a-In<sub>39</sub>S<sub>38</sub>Se<sub>23</sub>; ML-r²SCAN+rVV10 (remark: a learned potential made the glass); ΔE<sub>form</sub>: -0.60 eV per atom
B<sub>18</sub>Co<sub>42</sub>Zr<sub>40</sub> metallic glass; ML-DFT-r2SCAN (remark: a learned potential made the glass); ΔE<sub>form</sub>: -0.19 eV per atom
amorphous S86Ge14 oxide; ML-r²SCAN+rVV10 (remark: a learned potential made the glass); ΔE<sub>form</sub>: -1.67 eV per atom
a-Sn<sub>0.87</sub>Sc<sub>0.13</sub>O<sub>1.935</sub>; ML-r²SCAN+rVV10 (remark: a learned potential made the glass); ΔE<sub>form</sub>: -1.96 eV per atom
a-As<sub>29</sub>Ge<sub>27</sub>Se<sub>44</sub>; ML-r²SCAN+rVV10 (remark: a learned potential made the glass); ΔE<sub>form</sub>: -0.08 eV per atom
amorphous Si45K44B11 oxide; ML-r²SCAN+rVV10 (remark: a learned potential made the glass); ΔE<sub>form</sub>: -2.69 eV per atom
a-AlScZrO<sub>x</sub>N<sub>y</sub> (Al:Sc:Zr = 74:15:11, O:N = 62:38); ML-r²SCAN+rVV10 (remark: a learned potential made the glass); ΔE<sub>form</sub>: -2.58 eV per atom
amorphous B76Mg17La7 oxide; ML-r²SCAN+rVV10 (remark: a learned potential made the glass); ΔE<sub>form</sub>: -2.72 eV per atom
a-Ge<sub>13</sub>Se<sub>72</sub>Te<sub>15</sub>; ML-r²SCAN+rVV10 (remark: a learned potential made the glass); ΔE<sub>form</sub>: -0.02 eV per atom
Al<sub>17</sub>B<sub>27</sub>Co<sub>43</sub>Fe<sub>13</sub> metallic glass; ML-DFT-r2SCAN (remark: a learned potential made the glass); ΔE<sub>form</sub>: -0.11 eV per atom
amorphous Hf73Al14Nb13 oxide; ML-r²SCAN+rVV10 (remark: a learned potential made the glass); ΔE<sub>form</sub>: -3.54 eV per atom
a-La<sub>0.37</sub>Hf<sub>0.25</sub>Ta<sub>0.19</sub>Al<sub>0.19</sub>O<sub>1.815</sub>; ML-r²SCAN+rVV10 (remark: a learned potential made the glass); ΔE<sub>form</sub>: -3.55 eV per atom
a-Ge<sub>7</sub>Se<sub>39</sub>Te<sub>54</sub>; ML-r²SCAN+rVV10 (remark: a learned potential made the glass); ΔE<sub>form</sub>: 0.06 eV per atom
a-Ta<sub>0.4</sub>Ge<sub>0.3</sub>Ti<sub>0.2</sub>La<sub>0.1</sub>O<sub>2.15</sub>; ML-r²SCAN+rVV10 (remark: a learned potential made the glass); ΔE<sub>form</sub>: -2.78 eV per atom
amorphous Si72Zr21Al7 oxynitride with 30% N; ML-r²SCAN+rVV10 (remark: a learned potential made the glass); ΔE<sub>form</sub>: -2.46 eV per atom
Cu<sub>62</sub>Ni<sub>15</sub>P<sub>9</sub>Zr<sub>14</sub> metallic glass; ML-DFT-r2SCAN (remark: a learned potential made the glass); ΔE<sub>form</sub>: -0.19 eV per atom
a-MgBO<sub>x</sub>N<sub>y</sub> (Mg:B = 68:32, O:N = 62:38); ML-r²SCAN+rVV10 (remark: a learned potential made the glass); ΔE<sub>form</sub>: -2.10 eV per atom
a-B<sub>71</sub>H<sub>19</sub>N<sub>8</sub>O<sub>2</sub> (2.322 g/cm3); ML-r²SCAN+rVV10 (remark: a learned potential made the glass); ΔE<sub>form</sub>: -0.05 eV per atom
amorphous Ti53Nb27Bi20 oxide; ML-r²SCAN+rVV10 (remark: a learned potential made the glass); ΔE<sub>form</sub>: -2.86 eV per atom
a-As<sub>29</sub>Si<sub>23</sub>Te<sub>48</sub>; ML-r²SCAN+rVV10 (remark: a learned potential made the glass); ΔE<sub>form</sub>: 0.06 eV per atom
amorphous Ti50Sr30Al10Zr10 oxide; ML-r²SCAN+rVV10 (remark: a learned potential made the glass); ΔE<sub>form</sub>: -3.39 eV per atom
amorphous Sb61Ge22Te17; ML-r²SCAN+rVV10 (remark: a learned potential made the glass); ΔE<sub>form</sub>: 0.12 eV per atom
a-Ti<sub>0.66</sub>Bi<sub>0.27</sub>Y<sub>0.07</sub>O<sub>1.83</sub>; ML-r²SCAN+rVV10 (remark: a learned potential made the glass); ΔE<sub>form</sub>: -2.91 eV per atom
a-WBAlO<sub>x</sub>N<sub>y</sub> (W:B:Al = 65:20:15, O:N = 86:14); ML-r²SCAN+rVV10 (remark: a learned potential made the glass); ΔE<sub>form</sub>: -2.18 eV per atom